# Values estimated by a neural network for possibly hypothetical materials (not calculations)

With ML-HSE06+D3, we obtain for Sc₄Se₃O₃ (space group Cmcm, No. 63) a clamped-ion dielectric permittivity ε(∞) of 6.75.
With ML-r²SCAN, we obtain for AcAg₂TbO₂S₂ (space group P4mm, No. 99) a clamped-ion dielectric permittivity ε(∞) of 6.07.
With ML-HSE06, we obtain for CaYP₇O₂₀ (space group C2/c, No. 15) a clamped-ion dielectric permittivity ε(∞) of 2.43.
With ML-r²SCAN, we obtain for Ba2Ca3Si2N6 (space group C2/m) an electronic contribution to the dielectric constant from r2SCAN of 5.21.